A fitted model's guesses for real and hypothetical materials:

We ran ML-HSE06 hybrid DFT on RbAlSi3O8 (P-1) and found that its predicted E_gap is 6.69 eV.

We ran ML-r2SCAN meta-GGA on Mo3V in contact with amorphous HfSiO4, with 7 interfacial O atoms per nm² (remark: a learned potential made the glass; this method failed a lab check) and found that its Φ_m,eff is 4.67 eV.

We ran ML-HSE06 hybrid DFT on a substitutional O impurity at the P site in ZnSnP14 (Pnma, no. 62) (remark: further charges may be stable) and found that its transition level ε(+/0) measured from the VBM is 1.26 eV.

When a TaSe2 contact to single-layer TiS3 is calculated with ML-r2SCAN+rVV10, the work of adhesion W_adh for rigid separation is 0.29 J/m^2.

We ran ML-r2SCAN+rVV10 on amorphous Si52Y29Zr19 oxide (remark: a learned potential made the glass) and found that its ρ is 3.82 g/cm³.

We ran ML-r2SCAN+U on Mn and Si on each other's sites in MnSiO3 (C2/c) (charge: 0) and found that its E_f (close antisite pair) is 2.28 eV.

When RbNa2AsS4 (I-42m, no. 121) is calculated with ML-r2SCAN+rVV10, the CBM effective mass is 0.75 m₀.

When ScAl3Si2B4S2O20 (R32, no. 155) is calculated with ML-r2SCAN+rVV10, the predicted E_gap is 4.42 eV.

We ran ML-r2SCAN with HSE06's shift on Si0.52Hf0.48O0.98N0.68 glass (remark: a learned potential made the glass; this method failed a lab check) and found that its predicted Tauc gap is 4.04 eV.

We ran ML-HSE06 hybrid DFT on EuSnSbO6 (P1) and found that its ε_∞ is 3.79.

We ran an ML model of the study of a defect (r2SCAN, against HSE06's band edges) on a Li interstitial in ZrOSe (P213, no. 198) (remark: further charges may be stable) and found that its E_form (mid-gap Fermi level, growth conditions favoring the defect) is 1.24 eV.

We ran ML-r2SCAN meta-GGA on CdAl4As4O (11-20) (R3m, no. 160) and found that its DFT-r2SCAN H2O adsorption energy is -1.16 eV.

When a film of trigonal Si3N4 (10-10) on orthorhombic Si2CN4 (100) is calculated with ML-r2SCAN+rVV10 (remark: this method failed a lab check), the ideal work of separation is 2.42 J/m^2.

When Ca3OSe2 (C2/c, no. 15) is calculated with ML-HSE06 with spin-orbit coupling where it matters, averaged at 300 K, over all directions, the direction-averaged hole mass from HSE06 is 1.02 m₀.

We ran ML-r2SCAN+rVV10 on a film of cubic MgS (100) on cubic YMg (100) (remark: this method failed a lab check) and found that its ideal work of separation is 1.32 J/m^2.

When Bi3Ga5O12 (Pnma) is calculated with ML-r2SCAN+rVV10, the bulk modulus B_0 is 132 GPa.